Approximate values: calculated results with some random noise added.

For Hf-vacancy-assisted migration of Hf-site Al in monoclinic hafnium oxide (q=-5) (remark: The guest and the vacancy have formal charges of one sign, so they may repel, and be kept together only by the definition), the approximate r²SCAN migration barrier height along [0 0 1] is 2.17 eV.
For reference, the approximate r²SCAN solute segregation energy ΔE_seg referenced to a bulk-like site in Ge for Na as an interstitial at the interface of Ge on Si(110) (1.59×10¹⁴ per cm²) is -0.02 eV.
Turning to the Si-on-Si0.75Ge0.25(001) heterojunction with Pb incorporated on an interfacial Ge or Si lattice site (1.66×10¹⁴ per cm²) (remark: the alloy is an ordered stand-in), the approximate r²SCAN partition energy ΔE (in Si − in Si0.75Ge0.25) amounts to about 0.11 eV.
The approximate HSE06 binding energy of the complex (neutral pair from neutral constituents, isolated defects minus complex) for the (Ca_Al + F_O) complex in α-alumina (R-3c) is 7.96 eV.
For interstitial F at the Si0.5Ge0.5/Si(110) interface (1.19×10¹⁴ per cm²) (remark: the alloy is an ordered stand-in), the solute segregation energy ΔE_seg referenced to a bulk-like site in Si expected from approximate r²SCAN is about -0.03 eV.
In this work, the energy to transfer the dopant from the AlN interior to the interface for C in place of N at the interface of AlN on GaN(0001) (2.85×10¹⁴ per cm²) at the approximate HSE06 level is -0.91 eV.
The approximate r²SCAN prediction for the vacancy formation energy (Evf) of Si migration by the vacancy mechanism in Ti (P63/mmc, hcp, on Ti's site, paired with a vacancy of Ti) is 2.61 eV.
The approximate HSE06 value of the metastable acceptor ionization energy (0/-1) for the (Si_C + N_i) complex in 4H-silicon carbide (remark: Si_C–N_i(0) is lower with its parts further apart; Si_C–N_i can rearrange into a lower defect) is 2.4 eV.
We consider As incorporated on the N sublattice at the AlN-on-GaN(0001) interface (2.85×10¹⁴ per cm²), for which the approximate r²SCAN energy to transfer the dopant from the GaN interior to the interface is about -0.05 eV.
When the (N_O + Vac_O) complex in zircon-type ZrSiO4 (remark: N_O–v_O(+1) has rearranged away from the named sites) is treated with approximate HSE06, the metastable ε(+1/0) − Ev is 4.2 eV.
For the donor ionization energy (+1/0) of the (C_O + P_Si) complex in low quartz (silica), approximate HSE06 yields about 4.44 eV.
Modelling Cl on Se's site next to a vacancy of Se in zinc-blende ZnSe (F-43m) (remark: the host may rearrange around Cl_Se–v_Se(0); the host may rearrange around Cl_Se–v_Se(-1)) with approximate HSE06, one finds that the metastable acceptor ionization energy (0/-1) is about 1.91 eV.
The approximate HSE06+SOC prediction for the energy change on segregation from the bulk of the antimony interstitial at site 2 (3 Ti and 6 Si neighbours) in an amorphous Ti0.50Si0.50 contact layer on silicon (sample 1) is about -0.73 eV.
